These calculated values have been blurred a little, so none is exact

Si (elemental silicon), Au substitutional complexed with interstitial H by approximate DFT-HSE06 => binding energy E_b for Au_Si^0 + H_i^-1 -> (Au_Si-H_i)^-1 (> 0 is attractive) 1.89 eV
GaAs (gallium monoarsenide), Ga antisite on the As site complexed with S replacing As by approximate DFT-HSE06 => binding energy E_b for Ga_As^-1 + S_As^+1 -> (Ga_As-S_As)^0 (> 0 is attractive) 0.77 eV